In2Ba3O6 (I4/mmm, #139) was studied in ML-r2SCAN+rVV10, quasi-harmonic to first order, where its average linear CTE at 300 K (r2SCAN) equals 12.2 ppm/K.
Within ML-DFT-r2SCAN, Mn3Al9Ge (P63/mmc) is found to have a direction-averaged coefficient of linear thermal expansion (CLTE) at 300 K of 13.9 ppm/K.
Within ML-r2SCAN+rVV10, In4Al2Sb3As3 (P-4m2, #115) is found to have a direction-averaged coefficient of linear thermal expansion (CLTE) at 300 K of 5.1 ppm/K.
Within ML-r2SCAN, quasi-harmonic to first order, NiMoTi4 (P4/mmm, #123) is found to have an average linear CTE at 300 K (r2SCAN) of 8.5 ppm/K.
Within ML-r2SCAN, quasi-harmonic to first order, Al2IrV (Fm-3m, #225) is found to have an average linear CTE at 300 K (r2SCAN) of 8.1 ppm/K.
Rh3Mn (Pm-3m, #221) was studied in ML-DFT-r2SCAN, where its direction-averaged coefficient of linear thermal expansion (CLTE) at 300 K equals 10.6 ppm/K.
Within ML-DFT-r2SCAN, YIn3N4 (P2/m) is found to have a direction-averaged coefficient of linear thermal expansion (CLTE) at 300 K of 6.1 ppm/K.
V12Cr5In5Si2 (Immm) was studied in ML-r2SCAN, quasi-harmonic to first order, where its average linear CTE at 300 K (r2SCAN) equals 11.6 ppm/K.
Within ML-r2SCAN, quasi-harmonic to first order, CdAl2Se4 (Fd-3m) is found to have an average linear CTE at 300 K (r2SCAN) of 8.9 ppm/K.
Within ML-DFT-r2SCAN, Zn4Se (P-42_1c, #114) is found to have a direction-averaged coefficient of linear thermal expansion (CLTE) at 300 K of 22.0 ppm/K.
Within ML-DFT-r2SCAN, NbSrO3 (Pnma, #62) is found to have a direction-averaged coefficient of linear thermal expansion (CLTE) at 300 K of 7.5 ppm/K.
Ca4GaAg2Au7 (Cmcm) was studied in ML-DFT-r2SCAN, where its direction-averaged coefficient of linear thermal expansion (CLTE) at 300 K equals 18.2 ppm/K.
Ce3AlN (Pm-3m) was studied in ML-r2SCAN, quasi-harmonic to first order, where its average linear CTE at 300 K (r2SCAN) equals 8.6 ppm/K.
Within ML-DFT-r2SCAN, Al2Sr2O5 (Ima2, #46) is found to have a direction-averaged coefficient of linear thermal expansion (CLTE) at 300 K of 10.0 ppm/K.
Within ML-r2SCAN, quasi-harmonic to first order, Y10Si3Sn2O25 (P2_1/c, #14) is found to have an average linear CTE at 300 K (r2SCAN) of 6.7 ppm/K.
Ti4Ca3BaO12 (Pm, #6) was studied in ML-r2SCAN, quasi-harmonic to first order, where its average linear CTE at 300 K (r2SCAN) equals 10.7 ppm/K.
Within ML-DFT-r2SCAN, Al2GaSr8 (C2/m, #12) is found to have a direction-averaged coefficient of linear thermal expansion (CLTE) at 300 K of 18.1 ppm/K.
MnCo3 (Fm-3m) was studied in ML-DFT-r2SCAN, where its direction-averaged coefficient of linear thermal expansion (CLTE) at 300 K equals 10.0 ppm/K.
Au6AgCu8AlLa4 (Pmm2, #25) was studied in ML-r2SCAN, quasi-harmonic to first order, where its average linear CTE at 300 K (r2SCAN) equals 15.1 ppm/K.
Tm2GeO5 (Pnma, #62) was studied in ML-DFT-r2SCAN, where its direction-averaged coefficient of linear thermal expansion (CLTE) at 300 K equals 6.0 ppm/K.
Within ML-r2SCAN, quasi-harmonic to first order, Pa3U3Ce2O16 (P4_2/n, #86) is found to have an average linear CTE at 300 K (r2SCAN) of 8.9 ppm/K.
MgLi5N4 (P4/m, #83) was studied in ML-DFT-r2SCAN, where its direction-averaged coefficient of linear thermal expansion (CLTE) at 300 K equals 21.9 ppm/K.
Within ML-r2SCAN, quasi-harmonic to first order, ZrScP2 (R-3m, #166) is found to have an average linear CTE at 300 K (r2SCAN) of 8.9 ppm/K.
Pd6As (P4/mmm) was studied in ML-r2SCAN, quasi-harmonic to first order, where its average linear CTE at 300 K (r2SCAN) equals 12.5 ppm/K.